Surrogate-model predictions

## Fm-3m PtSn2(111) on Pmc21 ScAlN2(010) [wurtzite (10-10)]
ML-estimated r2SCAN+rVV10 results
remark: this method failed a lab check: work of separation
work of separation per unit area: 1.31 J/m2

## cubic Fe4N (110)/rhombohedral RbLaSe2 (10-14)
ML-estimated r2SCAN+rVV10 results
remark: this method failed a lab check: work of separation
work of separation per unit area: 1.09 J/m2

## F-43m ZnTe(110) on C2/m AlNbO4(110)
ML-estimated r2SCAN+rVV10 results
work of separation per unit area: 0.62 J/m2

## ZrN (110)–K (110) interface
ML-estimated r2SCAN+rVV10 results
remark: this method has passed no lab check, and failed one on pairs that react
interface separation energy: 0.96 J/m2

## cubic PmPo (100)/β′-NbRu (101)
ML-estimated r2SCAN+rVV10 results
work of separation per unit area: 2.36 J/m2

## rock-salt TbAs (100)/monoclinic CaGa4O7 (100)
ML-estimated r2SCAN+rVV10 results
remark: this method failed a lab check: work of separation
work of separation per unit area: 1.51 J/m2

## PbO (001)–Ce (111) interface
ML-estimated r2SCAN+rVV10 results
remark: this method failed a lab check: a work of adhesion's change between two substrates
interface separation energy: 0.7 J/m2

## P4/mbm Ta3B2(100) on Immm Ti3B4(001)
ML-estimated r2SCAN+rVV10 results
work of separation per unit area: 4.46 J/m2

## tetragonal Ni2B (110)/orthorhombic CaBr2 (100)
ML-estimated r2SCAN+rVV10 results
remark: this method failed a lab check: work of separation
work of separation per unit area: 0.84 J/m2

## hexagonal Tb (10-10)/antiperovskite Ti3InN (100)
ML-estimated r2SCAN+rVV10 results
work of separation per unit area: 2.62 J/m2

## monoclinic Pd7Se2 (001)/tetragonal Hf2Ge (101)
ML-estimated r2SCAN+rVV10 results
work of separation per unit area: 3.77 J/m2

## bcc K (100)/monoclinic La2Si2O7 (011)
ML-estimated r2SCAN+rVV10 results
remark: this method failed a lab check: work of separation
work of separation per unit area: 0.89 J/m2

## hexagonal Ta2AlC (0001)/hexagonal LaZn5 (0001)
ML-estimated r2SCAN+rVV10 results
work of separation per unit area: 4.31 J/m2

## P-3m1 PtS2(0001) on C2/m BaBiO3(001)
ML-estimated r2SCAN+rVV10 results
work of separation per unit area: 0.36 J/m2

## tetragonal MoO2 (101)/columbite MgNb2O6 (100)
ML-estimated r2SCAN+rVV10 results
remark: this method failed a lab check: work of separation
work of separation per unit area: 1.5 J/m2

## cubic InAs (111)A/cubic Na2Se (111)
ML-estimated r2SCAN+rVV10 results
work of separation per unit area: 0.38 J/m2

## LaAlO3 (10−14)–Fe (110) interface
ML-estimated r2SCAN+rVV10 results
remark: this method failed a lab check: a work of adhesion's change between two substrates
interface separation energy: 1.5 J/m2

## hexagonal Ti2AlC (0001)/tetragonal ZrO2 (001)
ML-estimated r2SCAN+rVV10 results
remark: this method failed a lab check: work of separation
work of separation per unit area: 3.34 J/m2

## orthorhombic Ta5B6 (111)/rock-salt TbAs (100)
ML-estimated r2SCAN+rVV10 results
work of separation per unit area: 2.23 J/m2

## K(110) on VB(111) (CrB structure)
ML-estimated r2SCAN+rVV10 results
remark: this method has passed no lab check, and failed one on pairs that react
interface separation energy: 1.09 J/m2

## P6/mmm YbSi2(11-21) on P-3m1 SnSe2(0001)
ML-estimated r2SCAN+rVV10 results
remark: this method failed a lab check: work of separation
work of separation per unit area: 1.05 J/m2

## hexagonal WN (0001)/hexagonal CdS (0001)A
ML-estimated r2SCAN+rVV10 results
remark: this method failed a lab check: work of separation
work of separation per unit area: 2.55 J/m2

## fluorite-type PrH2 (111)/cubic HfO2 (111)
ML-estimated r2SCAN+rVV10 results
remark: this method failed a lab check: work of separation
work of separation per unit area: 1.22 J/m2

## Cmcm FeAl6(111) on Fm-3m Pt(100)
ML-estimated r2SCAN+rVV10 results
work of separation per unit area: 5.17 J/m2

## F-43m CdTe(100) on I4/mmm Ba2ZnN2(101)
ML-estimated r2SCAN+rVV10 results
work of separation per unit area: 1.11 J/m2

## Ibam SiSe2(110) on Pnma CuSbS2(001)
ML-estimated r2SCAN+rVV10 results
work of separation per unit area: 0.22 J/m2

## bcc Mo (110)/Cu3Au-type PaIr3 (100)
ML-estimated r2SCAN+rVV10 results
work of separation per unit area: 5.4 J/m2

## hexagonal AlB2 (10-11)/hexagonal Dy (0001)
ML-estimated r2SCAN+rVV10 results
work of separation per unit area: 3.35 J/m2

## ScB2 (10−11)–Bi (0001) interface
ML-estimated r2SCAN+rVV10 results
remark: this method has passed no lab check, and failed one on pairs that react
interface separation energy: 1.21 J/m2

## fcc Ac (110)/hexagonal TaB2 (10-11)
ML-estimated r2SCAN+rVV10 results
work of separation per unit area: 2.12 J/m2

## P63/mmc Cr2AlC(0001) on P42/mnm GeO2(100)
ML-estimated r2SCAN+rVV10 results
remark: this method failed a lab check: work of separation
work of separation per unit area: 3.17 J/m2

## cubic TaIr3 (111)/orthorhombic SrCaGe (001)
ML-estimated r2SCAN+rVV10 results
remark: this method failed a lab check: work of separation
work of separation per unit area: 2.39 J/m2